# Machine-learning estimates

Bi₇Cd₇Cr₅Li₇P₃ (space group #123) by ML-r2SCAN+D4 => bulk modulus 47 GPa
Al₄As₇In₄Sb (space group #216) by ML-r2SCAN+rVV10 => bulk modulus 65 GPa
In₄LiNi₂ (space group #166) by ML-DFT-r2SCAN => bulk modulus 76 GPa
Ag₂AlInPd₂Ti₂ (space group #115) by ML-DFT-r2SCAN => bulk modulus 138 GPa